Neural-network predictions for materials that may not exist (not simulated directly).

formula	symmetry	functional	remark	result
Ir3Si	C2/m	ML-PBEsol+SOC	-	resistivity ρ at 300 K 50 μΩ-cm
La (111)/HfGeO4 (001) stack	-	ML-r²SCAN+rVV10 with HSE06 band edges	-	n-type Schottky barrier 1.52 eV
melt-quenched amorphous 73.9ZnO-13.9Al2O3-7.3Ga2O3-4.8TiO2 (mol%)	-	ML-r²SCAN	a learned potential made the glass	estimated band gap including tail states 2.80 eV
Mg2Zn2Pa2O9	P-3c1	ML-r²SCAN	-	r2SCAN-calculated ε_inf 4.31
B4O3N2	P21/m	ML-r²SCAN+rVV10	-	estimated bandgap energy 5.30 eV
LaSiAs2P	P21	ML-HSEsol	without LO-TO splitting	highest optical phonon frequency at Γ 503 1/cm
Sr2AlGaSi2N6	P-1	ML-HSE06+D3	-	formation energy -1.25 eV/atom
LaPd2HfSi(1 1 2)	P4/nmm	ML-r²SCAN	-	work function φ 3.64 eV
LaPoBr	P3m1	ML-HSE	-	estimated bandgap energy 2.19 eV
Na2Si2O5	Aem2	ML-r²SCAN	-	r2SCAN-calculated ε_inf 2.27
melt-quenched amorphous 72Al2O3-28La2O3 (mol%)	-	ML-r²SCAN	a learned potential made the glass	estimated band gap including tail states 4.13 eV
Hg0.5625Cd0.4375S0.75Se0.25/InAlAs (In fraction 0.3125) heterostructure, coherently strained to (001)-oriented In0.4375Ga0.5625As	-	ML-HSE06+SOC	this method failed a lab check	conduction band lineup (second layer measured from the first layer) 1.39 eV